Surrogate-model predictions

1. alpha-Al₂O₃ in R3̄c, S-Te pair (S_O–Te_O): ML-estimated HSE06 association energy (S_O⁰ + Te_O²⁺ ⇌ (S_O-Te_O)²⁺, positive means attraction) 1.56 eV